Output of a DFT surrogate for possibly hypothetical materials (not simulated directly):

amorphous W47Al31Fe17P5 by ML-r²SCAN (remark: a learned potential made the glass; the modulus is about 15% above a fully relaxed glass's) -> Young's modulus 177 GPa
non-crystalline P₂₆.₈Zr₂O₇₁.₁ by ML-r2SCAN+rVV10 (remark: a learned potential made the glass) -> Young's modulus 58 GPa
amorphous Nb40Ti21Ba20H19 oxide by ML-r2SCAN+rVV10 (remark: a learned potential made the glass) -> Young's modulus 64 GPa
non-crystalline germanium-arsenic-tellurium-selenium (40 at.% Ge, 17 at.% As, 37 at.% Te and 6 at.% Se) by ML-r2SCAN+rVV10 (remark: a learned potential made the glass) -> Young's modulus 29 GPa
amorphous Zr76Ni24 oxide by ML-r2SCAN+rVV10 (remark: a learned potential made the glass) -> Young's modulus 136 GPa
non-crystalline arsenic-tellurium-selenium (7 at.% As, 52 at.% Te and 41 at.% Se) by ML-r2SCAN+rVV10 (remark: a learned potential made the glass) -> Young's modulus 17 GPa
amorphous Zr79H21 at 2.140 g/cm³ by ML-r2SCAN+rVV10 (remark: a learned potential made the glass) -> Young's modulus 77 GPa
amorphous Y-Hf-Si-O (cation ratio Y:Hf:Si = 51:39:10) by ML-r2SCAN+rVV10 (remark: a learned potential made the glass) -> Young's modulus 122 GPa
amorphous Si75B16Y9 oxide by ML-r2SCAN+rVV10 (remark: a learned potential made the glass) -> Young's modulus 59 GPa
amorphous W84Zn10Mg6 oxide by ML-r2SCAN+rVV10 (remark: a learned potential made the glass) -> Young's modulus 40 GPa
non-crystalline Si₃₁.₄Ba₈.₉La₂.₁O₂₃N₃₄.₆ by ML-r2SCAN+rVV10 (remark: a learned potential made the glass) -> Young's modulus 107 GPa
non-crystalline Zr₂₄Sn₉.₃O₆₆.₇ by ML-r2SCAN+rVV10 (remark: a learned potential made the glass) -> Young's modulus 135 GPa
non-crystalline Sn₁₆.₃Ga₁₆.₃Zn₅.₃O₆₂.₂ by ML-r2SCAN+rVV10 (remark: a learned potential made the glass) -> Young's modulus 124 GPa
non-crystalline indium-germanium-silicon-sulfur (9 at.% In, 13 at.% Ge, 37 at.% Si and 41 at.% S) by ML-r2SCAN+rVV10 (remark: a learned potential made the glass) -> Young's modulus 48 GPa
amorphous Sb66Se34 by ML-r2SCAN+rVV10 (remark: a learned potential made the glass) -> Young's modulus 27 GPa
amorphous chromium-titanium-boron (51 at.% Cr, 22 at.% Ti and 27 at.% B) by ML-r²SCAN (remark: a learned potential made the glass; the modulus is about 15% above a fully relaxed glass's) -> Young's modulus 181 GPa
amorphous tungsten-aluminum-nickel (49 at.% W, 30 at.% Al and 21 at.% Ni) by ML-r²SCAN (remark: a learned potential made the glass; the modulus is about 15% above a fully relaxed glass's) -> Young's modulus 183 GPa
non-crystalline silicon-oxygen-hydrogen (74 at.% Si, 7 at.% O and 19 at.% H, density 2.225 g/cm³) by ML-r2SCAN+rVV10 (remark: a learned potential made the glass) -> Young's modulus 90 GPa
non-crystalline Ta₁₆Al₈.₇Ga₇.₃Ti₁.₃O₆₆.₇ by ML-r2SCAN+rVV10 (remark: a learned potential made the glass) -> Young's modulus 101 GPa
amorphous aluminum-carbon (68 at.% Al and 32 at.% C, density 2.525 g/cm³) by ML-r2SCAN+rVV10 (remark: a learned potential made the glass) -> Young's modulus 178 GPa
amorphous tungsten-nickel-phosphorus (45 at.% W, 31 at.% Ni and 24 at.% P) by ML-r²SCAN (remark: a learned potential made the glass; the modulus is about 15% above a fully relaxed glass's) -> Young's modulus 192 GPa
non-crystalline Si₁₉.₃Hf₁₁.₅Sc₃O₆₆.₂ by ML-r2SCAN+rVV10 (remark: a learned potential made the glass) -> Young's modulus 85 GPa
non-crystalline Hf₁₉.₈Ta₈Si₄.₂O₆₈ by ML-r2SCAN+rVV10 (remark: a learned potential made the glass) -> Young's modulus 120 GPa
amorphous titanium-molybdenum-scandium (60 at.% Ti, 21 at.% Mo and 19 at.% Sc) by ML-r²SCAN (remark: a learned potential made the glass; the modulus is about 15% above a fully relaxed glass's) -> Young's modulus 81 GPa
non-crystalline Te₁₃.₈Nb₁₁.₉Ti₅.₆O₆₈.₇ by ML-r2SCAN+rVV10 (remark: a learned potential made the glass) -> Young's modulus 63 GPa
non-crystalline germanium-silicon-selenium-sulfur (34 at.% Ge, 18 at.% Si, 33 at.% Se and 15 at.% S) by ML-r2SCAN+rVV10 (remark: a learned potential made the glass) -> Young's modulus 30 GPa
amorphous La67W33 oxide by ML-r2SCAN+rVV10 (remark: a learned potential made the glass) -> Young's modulus 64 GPa
non-crystalline Hf₁₃La₇.₁Ta₆.₅Nb₅.₈O₆₇.₅ by ML-r2SCAN+rVV10 (remark: a learned potential made the glass) -> Young's modulus 104 GPa
non-crystalline Al₃₃.₃Mg₁₁.₁B₆.₁O₈.₄N₄₁.₁ by ML-r2SCAN+rVV10 (remark: a learned potential made the glass) -> Young's modulus 195 GPa
amorphous Se oxynitride with 45% N by ML-r2SCAN+rVV10 (remark: a learned potential made the glass) -> Young's modulus 31 GPa
amorphous iron-cobalt-titanium-phosphorus (40 at.% Fe, 27 at.% Co, 16 at.% Ti and 17 at.% P) by ML-r²SCAN (remark: a learned potential made the glass; the modulus is about 15% above a fully relaxed glass's) -> Young's modulus 152 GPa
amorphous Te64Mo20La16 oxide by ML-r2SCAN+rVV10 (remark: a learned potential made the glass) -> Young's modulus 46 GPa